Estimates for ideal, clean interfaces

[ML-predicted r2SCAN+rVV10] rhombohedral MoB2(10-11) on hcp Tl(0001): interfacial work of separation = 1.97 J/m²
[ML-predicted r2SCAN+rVV10] Pm-3m BaZrO3(110) on P21/c HfO2(11-1): interfacial work of separation = 2.1 J/m²